ML-r²SCAN+rVV10 predicts that Ba<sub>5</sub>Sb<sub>4</sub> [Cmce] has a c-axis hole mass m<sub>h</sub>,c of 0.41 m0.

ML-r²SCAN gives CaNd<sub>3</sub>VO<sub>8</sub> [Cmcm] a c-axis hole mass m<sub>h</sub>,c of 2.89 m0.

ML-r²SCAN predicts that Zn<sub>3</sub>Bi<sub>3</sub>(BO<sub>3</sub>)<sub>5</sub> [P6<sub>3</sub>mc] has a c-axis hole mass m<sub>h</sub>,c of 4.2 m0.

ML-r²SCAN predicts that MgGeAs<sub>14</sub> [Pnma] has a c-axis hole mass m<sub>h</sub>,c of 0.86 m0.

ML-r²SCAN+rVV10 predicts that C<sub>13</sub>H<sub>9</sub>BrF<sub>5</sub>V [Pc] has a c-axis hole mass m<sub>h</sub>,c of 8.2 m0.

ML-r²SCAN predicts that SrCdSnO<sub>4</sub> [P-1] has a c-axis hole mass m<sub>h</sub>,c of 3.7 m0.

ML-r²SCAN predicts that Ca2(OH)3Br [Pnma] has a c-axis hole mass m<sub>h</sub>,c of 4.7 m0.

ML-r²SCAN+rVV10 predicts that LiLu<sub>2</sub>Sc<sub>6</sub>CuSe<sub>13</sub> [P6<sub>3</sub>mc] has a c-axis hole mass m<sub>h</sub>,c of 3.3 m0.